Surrogate-model predictions

* P21212 Pd7Se4(010) on R-3m Ba2NF(01-12): estimated r2SCAN+rVV10 (remark: this method failed a lab check: work of separation) work of separation 1.42 J/m²
* Pm-3m LiTl(100) on Pbam Pb3O4(100): estimated r2SCAN+rVV10 (remark: this method failed a lab check: work of separation) work of separation 2.4 J/m²
* I4/mcm Ta2Ni(211) on I4/mcm Ba3SiO5(110): estimated r2SCAN+rVV10 (remark: this method failed a lab check: work of separation) work of separation 1.81 J/m²
* tetragonal copper aluminum disulfide (101) with an orthorhombic InGaN2 (100) [wurtzite (11-20)] overlayer: estimated r2SCAN+rVV10 work of separation 1.28 J/m²
* monoclinic scandium niobate (11-1) with a B2 TiRe (100) overlayer: estimated r2SCAN+rVV10 (remark: this method failed a lab check: work of separation) work of separation 2.31 J/m²
* F-43m ScAuSn(110) on P42/mnm MgH2(110): estimated r2SCAN+rVV10 work of separation 1.26 J/m²
* WC-type zirconium monotelluride (10-11) with a hexagonal zirconium (0001) overlayer: estimated r2SCAN+rVV10 work of separation 2.75 J/m²
* zinc-blende zinc telluride (100) with an orthorhombic platinum digermanide (010) overlayer: estimated r2SCAN+rVV10 (remark: this method failed a lab check: work of separation) work of separation 0.67 J/m²
* cubic SiC2N4 (110) with a hexagonal Pt2Si3 (0001) overlayer: estimated r2SCAN+rVV10 (remark: this method failed a lab check: work of separation) work of separation 0.8 J/m²
* Pm-3m NdZn(110) on Pmmn Cu3Al(100): estimated r2SCAN+rVV10 work of separation 2.48 J/m²
* Fm-3m YH2(111) on Pmn21 Cu3AsS4(010): estimated r2SCAN+rVV10 (remark: this method failed a lab check: work of separation) work of separation 2.44 J/m²
* rhombohedral RbDyO2 (10-11) with a hexagonal Ta2AlC (0001) overlayer: estimated r2SCAN+rVV10 (remark: this method failed a lab check: work of separation) work of separation 0.7 J/m²
* Ca(111) on ZrC(110) (rock salt structure): estimated r2SCAN+rVV10 (remark: this method has passed no lab check, and failed one on pairs that react) work of separation 2.68 J/m²
* matlockite-type lead fluorobromide (001) with a hexagonal Pm (0001) overlayer: estimated r2SCAN+rVV10 (remark: this method failed a lab check: work of separation) work of separation 1.45 J/m²
* P4/mmm TiAl(110) on P-3m1 MgI2(01-11): estimated r2SCAN+rVV10 (remark: this method failed a lab check: work of separation) work of separation 0.71 J/m²
* orthorhombic RbO (011) with a hexagonal praseodymium (0001) overlayer: estimated r2SCAN+rVV10 (remark: this method failed a lab check: work of separation) work of separation 0.39 J/m²